SiTeO5 in #19 by ML-r2SCAN+rVV10 (remark: without LO-TO splitting) -> ω_max(Γ) 1073 cm⁻¹
MgHBO2 in #176 by ML-DFT-r2SCAN (remark: without LO-TO splitting) -> ω_max(Γ) 2273 cm⁻¹
CaMgB12 in #123 by ML-DFT-r2SCAN (remark: without LO-TO splitting) -> ω_max(Γ) 1223 cm⁻¹
Ba2Mn2ClF7 in C2/c by ML-r2SCAN+U (remark: without LO-TO splitting) -> ω_max(Γ) 449 cm⁻¹
TaMn4Sn2O14 in #36 by ML-r2SCAN+U (remark: without LO-TO splitting) -> ω_max(Γ) 801 cm⁻¹
Rb2Na2Zn2Cr2PtO12 in #159 by ML-DFT-r2SCAN (remark: without LO-TO splitting) -> ω_max(Γ) 930 cm⁻¹
barium cerium oxide (BaCeO3) in #74 by ML-r2SCAN+U (remark: without LO-TO splitting) -> ω_max(Γ) 654 cm⁻¹
Nb9O14 in #99 by ML-DFT-r2SCAN (remark: without LO-TO splitting) -> ω_max(Γ) 719 cm⁻¹
Cs2HgPu3O12 in #12 by ML-r2SCAN0 (remark: without LO-TO splitting) -> ω_max(Γ) 844 cm⁻¹
Dy3Sc2Ga3O12 in #230 by ML-DFT-r2SCAN (remark: without LO-TO splitting) -> ω_max(Γ) 743 cm⁻¹
La2CuO4 in P21/c by ML-r2SCAN+U (remark: without LO-TO splitting) -> ω_max(Γ) 604 cm⁻¹
Gd(SeO4)F in #12 by ML-DFT-r2SCAN (remark: without LO-TO splitting) -> ω_max(Γ) 963 cm⁻¹
H12C14N5Cl2O6 in Pc by ML-DFT-r2SCAN (remark: without LO-TO splitting) -> ω_max(Γ) 3504 cm⁻¹
Li2MgF4 in #91 by ML-DFT-r2SCAN (remark: without LO-TO splitting) -> ω_max(Γ) 592 cm⁻¹
RaSr3O4 in #221 by ML-PBE0 (remark: without LO-TO splitting) -> ω_max(Γ) 300 cm⁻¹
Al4Bi3As in #121 by ML-r2SCAN+rVV10 (remark: without LO-TO splitting) -> ω_max(Γ) 346 cm⁻¹
Rb6Na4Mg5Ge5O20 in #65 by ML-DFT-r2SCAN (remark: without LO-TO splitting) -> ω_max(Γ) 838 cm⁻¹
K2HfBr6 in Fm-3m by ML-r2SCAN+rVV10 (remark: without LO-TO splitting) -> ω_max(Γ) 218 cm⁻¹
Rb2Hf4Se9 in #12 by ML-DFT-r2SCAN (remark: without LO-TO splitting) -> ω_max(Γ) 237 cm⁻¹
Ca3Se4I2 in #15 by ML-r2SCAN+rVV10 (remark: without LO-TO splitting) -> ω_max(Γ) 269 cm⁻¹
Sr2GaNbO6 in #225 by ML-DFT-r2SCAN (remark: without LO-TO splitting) -> ω_max(Γ) 855 cm⁻¹
YSbO4 in #14 by ML-DFT-r2SCAN (remark: without LO-TO splitting) -> ω_max(Γ) 775 cm⁻¹
CaCuScOSe2 in #63 by ML-r2SCAN+rVV10 (remark: without LO-TO splitting) -> ω_max(Γ) 512 cm⁻¹
Fe5Cr(PO4)6 in #12 by ML-r2SCAN+U (remark: without LO-TO splitting) -> ω_max(Γ) 1223 cm⁻¹
CoIn2Te4 in #4 by ML-DFT-r2SCAN (remark: without LO-TO splitting) -> ω_max(Γ) 202 cm⁻¹
Sr3Mn2O6 in #139 by ML-r2SCAN+U (remark: without LO-TO splitting) -> ω_max(Γ) 588 cm⁻¹
HfMg2Zr4MoN10 in #2 by ML-DFT-r2SCAN (remark: without LO-TO splitting) -> ω_max(Γ) 765 cm⁻¹
copper sulphate (CuSO4) in #15 by ML-DFT-r2SCAN (remark: without LO-TO splitting) -> ω_max(Γ) 1185 cm⁻¹
C12H11Cl2N5O2 in #2 by ML-r2SCAN+U (remark: without LO-TO splitting) -> ω_max(Γ) 3211 cm⁻¹
rock-salt cerium mononitride by ML-DFT-r2SCAN (remark: without LO-TO splitting) -> ω_max(Γ) 235 cm⁻¹
Cu(PO3)2 in #2 by ML-r2SCAN+rVV10 (remark: without LO-TO splitting) -> ω_max(Γ) 1262 cm⁻¹
Cs2Hg3S4 in Ibam by ML-r2SCAN+rVV10 (remark: without LO-TO splitting) -> ω_max(Γ) 348 cm⁻¹